- Ca0.5Pb0.5ZrO3/Sr0.5Ca0.5Zr0.75Ti0.25O3 on Ba0.5Sr0.5Zr0.75Hf0.25O3(001): an ML model of a dielectric-dependent hybrid + spin-orbit coupling (remark: this method failed a lab check) valence band offset of Ca0.5Pb0.5ZrO3 with respect to Sr0.5Ca0.5Zr0.75Ti0.25O3 1.13 eV
- Nb0.6Sr0.4Ox glass: ML-r2SCAN+rVV10 (remark: a learned potential made the glass) volumetric mass density 4.56 g/cc
- β-Al0.75In0.5Ga0.75O3/β-Al1.25In0.25Ga0.5O3 on β-Ga2O3(010): an ML model of a dielectric-dependent hybrid + spin-orbit coupling (remark: this method failed a lab check) conduction band offset of β-Al1.25In0.25Ga0.5O3 with respect to β-Al0.75In0.5Ga0.75O3 0.80 eV
- CuBeP (P4/nmm), interstitial Cu, in the growth that favours it most: ML-r2SCAN with HSE06 band edges (remark: further charges may be stable) defect formation energy at mid-gap 1.94 eV